These calculated values have been blurred a little, so none is exact

zinc-blende GaAs, interstitially diffusing F in charge state -1 / approximate HSE06 / migration barrier (in all three dimensions) 0.79 eV
Si2N2O (Cmc21), B interstitial in the +3 charge state, orthorhombic / approximate r2SCAN / migration barrier (along [0 0 1]) 1.64 eV
Al2O3, mobile interstitial Na in charge state +1, θ-phase / approximate r2SCAN / long-range migration barrier (along [0 1 0]) 0.56 eV
fluorite CaF2, interstitial Ni atoms in the 0 charge state / approximate r2SCAN / migration energy (in all three dimensions) 0.61 eV
zinc-blende GaP, W in interstitial configuration in the 0 charge state / approximate r2SCAN (remark: If the spin changes on the way, to 2 unpaired electrons, the barrier in r2SCAN in the smaller cell could be as low as 2.00 eV; If the spin changes on the way, to 4 unpaired electrons, the barrier in r2SCAN could be as low as 1.76 eV; If the spin changes on the way, to 4 unpaired electrons, the barrier in HSE06 could be as low as 1.84 eV) / kinetic barrier to long-range diffusion (in all three dimensions) 2.32 eV
ZnO, interstitially diffusing C [+2], wurtzite / approximate r2SCAN / energy barrier for diffusion (excluding formation) (within the (0 0 1) plane) 0.87 eV
Ru (P63/mmc), vacancy-mediated Si_Ru (V_Ru partner), hcp / approximate r2SCAN / hopping barrier for long-range diffusion (in all three dimensions) 2.45 eV
HfZrO4, interstitial Au atoms in the -1 charge state, ordered ferroelectric / approximate HSE06 (remark: In r2SCAN a form with the displaced host atom further from the guest, or the host further rearranged, lies up to 0.1 eV below the lowest compact form) / kinetic barrier to long-range diffusion (along [1 0 0]) 1.57 eV
Ti (P63/mmc), He_int, hcp / approximate r2SCAN / diffusion barrier (in all three dimensions) 0.18 eV
TiC (Fm-3m), B on the C site paired with a C vacancy, rock-salt / approximate r2SCAN / hopping barrier for long-range diffusion (in all three dimensions) 2.39 eV
NiSi2 (Fm-3m), interstitially diffusing B, fluorite-type / approximate r2SCAN / activation energy for migration (at least along [1 0 0]) 0.16 eV
YF3 (Pnma), interstitial Ar atoms carrying total charge 0, orthorhombic / approximate r2SCAN (remark: In r2SCAN another form that isn't compact lies up to 0.2 eV below the one that the barrier counts from) / diffusion barrier (along [0 1 0]) 0.74 eV
HfO2 (Pca21), interstitial In diffusion, polar orthorhombic, charge +1 / approximate r2SCAN / migration energy (along [0 0 1]) 1.4 eV
GaN (P63mc), Sb_i(+3), wurtzite / approximate HSE06 (remark: In r2SCAN another form that isn't compact lies up to 0.1 eV below the one that the barrier counts from) / rate-limiting migration barrier (within the (0 0 1) plane) 1.59 eV
La2O3 (P-3m1), Fe migration by the interstitial mechanism, hexagonal, charge +3, unpaired electrons: 5 / approximate r2SCAN (remark: The lowest form's or the saddle's largest moves, in the smaller cell and then in HSE06, add up to over 0.8 Å, so HSE06's value is less sure) / migration barrier (within the (0 0 1) plane) 0.69 eV
HfSiO4, Ag_int with charge 0, zircon-type, unpaired electrons: 1 / approximate HSE06 / rate-limiting migration barrier (along [0 0 1]) 0.11 eV